ML estimates for possibly hypothetical materials (not simulated directly):

When amorphous Si37B36Tb27 oxide is calculated with ML-r2SCAN+rVV10 (remark: a learned potential made the glass), the density is 3.96 g/cm³.

When glassy Zr₂₉.₅La₆.₅O₅₄.₄N₉.₆ is calculated with ML-r2SCAN+rVV10 (remark: a learned potential made the glass), the density is 5.66 g/cm³.

We ran ML-r2SCAN+rVV10 on glassy Zr-Al-Si-O (cation ratio Zr:Al:Si = 88:8:4) (remark: a learned potential made the glass) and found that its density is 5.25 g/cm³.

When glassy Ge₂₇.₆La₁₀.₂B₂.₈O₂₈.₅N₃₀.₉ is calculated with ML-r2SCAN+rVV10 (remark: a learned potential made the glass), the density is 5.19 g/cm³.

We ran ML-r2SCAN+rVV10 on glassy lanthanum silicon aluminum oxide (La₀.₆₅Si₀.₂₁Al₀.₁₄O₁.₆₀₅) (remark: a learned potential made the glass) and found that its density is 5.31 g/cm³.

We ran ML-r2SCAN+rVV10 on glassy (Y₀.₅₄Al₀.₄₆)₂O₃ (remark: a learned potential made the glass) and found that its density is 4.34 g/cm³.

We ran ML-r2SCAN+rVV10 on glassy Ti₁₃.₂Hf₁₁.₆Si₈.₈Ca₆.₄O₃₃.₇N₂₆.₅ (remark: a learned potential made the glass) and found that its density is 5.47 g/cm³.

We ran ML-r2SCAN+rVV10 on glassy Ge-Se-As (33 at.% Se and 12 at.% As, balance Ge) (remark: a learned potential made the glass) and found that its density is 4.91 g/cm³.